Approximate values: calculated results with some random noise added.

Approximate r2SCAN (2−/+) CTL above the VBM for a B–B defect pair (B_Si–B_Si) in zircon-type HfSiO4 (remark: the host may rearrange around B_Si–B_Si(+1); a lower state of B_Si–B_Si(+1) may be missing): about 0.4 eV.
We consider interstitial C next to interstitial C in C (Fd-3m), for which the approximate HSE06 (−/0) CTL above the VBM is 4.45 eV.
The (0/+) CTL above the VBM obtained with approximate r2SCAN for a Ta–Sc defect pair (Ta_Hf–Sc_Hf) in o-HfO2 (Pca21) is 0.19 eV.
In the approximate HSE06 description of a H–Zn defect pair (H_i–Zn_Ga) in GaP, the (2−/0) CTL above the VBM is about 1.82 eV.
For a Mn–B defect pair (Mn_i–B_Si) in Si (remark: at or just beyond a band edge in HSE06), the (−/0) CTL above the VBM at the approximate r2SCAN level of theory is 0.60 eV.
In the approximate PBE0 description of Ge on La's site next to Ge on La's site in hexagonal La2O3 (P-3m1) (remark: the host may rearrange around Ge_La–Ge_La(+3)), the (2+/3+) CTL above the VBM is about 1.1 eV.
The (−/0) CTL above the VBM obtained with approximate HSE06 for a Ti–Si defect pair (Ti_Al–Si_Al) in AlN is 5.80 eV.
Property: (0/+) CTL above the VBM; system: a Sr–Hf defect pair (Sr_La–Hf_La) in hexagonal La2O3 (P-3m1); approximate PBE0 value: 1.55 eV.
The (+/2+) CTL above the VBM obtained with approximate HSE06 for an Y–Al defect pair (Y_Hf–Al_Hf) in HfO2 (Pca21) (remark: the host may rearrange around Al_Hf–Y_Hf(+2); the host may rearrange around Al_Hf–Y_Hf(+1)) is about 0.59 eV.
Applied to a vacancy–Y defect pair (V_N–Y_Al) in AlN, approximate r2SCAN gives the (0/+) CTL above the VBM as about 3.1 eV.
For the (0/4+) CTL above the VBM of C on Al's site next to N on O's site in alpha-Al2O3 (R-3c) (remark: C_Al–N_O(+4) has rearranged away from the named sites), approximate PBE0 yields about 1.66 eV.
The (2−/−) CTL above the VBM that approximate PBE0 assigns to Cu on Zn's site next to a vacancy of Zn in wurtzite ZnO (P63mc) is 1.40 eV.
In this work, the (0/+) CTL above the VBM for P on Se's site next to a vacancy of Se in 2H-WSe2 (P63/mmc) (remark: at or just beyond a band edge in HSE06) at the approximate r2SCAN level is -0.31 eV.
If you need the (3−/−) CTL above the VBM for a vacancy–Sr defect pair (V_O–Sr_La) in hexagonal La2O3, approximate HSE06 gives 5.5 eV.
The (−/0) CTL above the VBM that approximate HSE06 assigns to B on Si's site next to Si on Hf's site in HfSiO4 (I41/amd) is 1.47 eV.
Note that the approximate HSE06 (0/+) CTL above the VBM for a vacancy of O next to a vacancy of O in ZrSiO4 (I41/amd) is about 4.51 eV.
Note that the approximate HSE06 (0/+) CTL above the VBM for an Y–Mg defect pair (Y_Ti–Mg_Ti) in anatase TiO2 (I41/amd) (remark: the host may rearrange around Mg_Ti–Y_Ti(+1); a lower state of Mg_Ti–Y_Ti(+1) may be missing; the host may rearrange around Mg_Ti–Y_Ti(0)) is 0.96 eV.
When a Si–N defect pair (Si_Hf–N_O) in HfSiO4 (I41/amd) (remark: N_O–Si_Hf(+5) may not be converged; N_O–Si_Hf(+4) may not be converged) is treated with approximate PBE0, the (4+/5+) CTL above the VBM is about 0.82 eV.
